rhombohedral RaSr3Li2Cl2O12 in R-3 (at a temperature of 300 K) was studied in ML-r²SCAN, where its heat-capacity-weighted relative anharmonic linewidth (% of phonon frequency) equals 5.06. trigonal K3BiV2O8 in P-3m1 was studied in ML-r²SCAN, where its density of states effective mass of holes equals 6.8 m_0. trigonal SrTiTeO6 in P312 was studied in ML-r²SCAN, where its IR intensity summed over all modes equals 7594 km/mol. trigonal La3Al5HfO14 in P321 was studied in ML-r²SCAN, where its ratio of bulk to shear moduli (K/G) equals 2.20. orthorhombic SrAgIn4 in Cmcm was studied in ML-r2SCAN+rVV10, where its DOS at E_F with SOC equals 0.319 per eV per atom. cubic Ta3Tl in Pm-3n was studied in ML-optB86b-vdW, where its N(E_F) equals 1.58 per eV per atom. trigonal MgMnTeO6 in P312 (at a temperature of 300 K) was studied in ML-r2SCAN+U+rVV10, where its phonon thermal conductivity (κ_ph) equals 14.1 W/m-K. tetragonal Y2AgIn in P4/mmm was studied in ML-r²SCAN, where its stiffness coefficient c11 equals 98 GPa. trigonal Y3Fe2CdSb3 in P3m1 was studied in ML-r²SCAN, where its magnetic moment equals 0.001 μB per atom. Within ML-r²SCAN, BaRhAg2In4 in R-3m is found to have an interband imaginary permittivity ε″ at 3 eV of 11.5. Within ML-r²SCAN, orthorhombic CaCoC in Cmcm is found to have a magnetic energy difference ΔE = E_other − E_FM (lowest-energy other order) of -39 meV per magnetic atom. monoclinic AgZn2Te3 in Cc was studied in ML-r2SCAN+rVV10, where its heat of formation with spin-orbit effects included equals -0.29 eV atom⁻¹.